Rough figures, taken from calculations and perturbed at random

## α-quartz SiO2 (P3221), Na_i interstitial beside tin at a silicon site
approximate HSE06 results
neutral binding energy: 2.7 eV

## 4H-silicon carbide, vanadium substituting for silicon complexed with beryllium substituting for silicon
approximate HSE06 results
association energy for p-type limit, EF = Ev (positive if bound): 0.55 eV

## α-Al2O3, F at a site normally held by O as a nearest neighbour of the C_O substitutional defect
approximate HSE06 results
remark: C_O–F_O(+4) may not be converged
association energy for C_O(+3) + F_O(+1) → C_O–F_O(+4): -0.65 eV

## monoclinic HfO2, C_O substitution next to a Li_i interstitial
approximate HSE06 results
binding energy (positive if they attract) (Fermi level at mid-gap): 0.41 eV

## wurtzite AlN, substitutional Ti on the Al site immediately neighbouring C at a site normally held by N
approximate HSE06 results
remark: C_N–Ti_Al(+4) may not be converged
energy released by the reaction C_N(+3) + Ti_Al(+1) → C_N–Ti_Al(+4): -0.72 eV

## wurtzite GaN, nearest-neighbor pair of substitutional P on the N sublattice and a Mg atom occupying a Ga site
approximate HSE06 results
remark: Mg_Ga–P_N can rearrange into a lower defect
Fermi-level-dependent binding energy at mid-gap: -0.2 eV

## zinc-blende GaP, P monovacancy as a nearest neighbour of a vacancy on the Ga sublattice
approximate HSE06 results
remark: the host may rearrange around v_Ga–v_P(-4); v_Ga can rearrange into a lower defect; v_P can rearrange into a lower defect
complex binding energy for total charge -4: 0.51 eV